# Machine-learning estimates for real and hypothetical materials

We ran ML-r2SCAN meta-GGA on YGd2Cs3Te6 (space group P-6m2) and found that its shear modulus is 16.5 GPa.
We ran ML-r2SCAN+U on Nb4CuNiO9 (space group P-6) and found that its shear modulus is 54 GPa.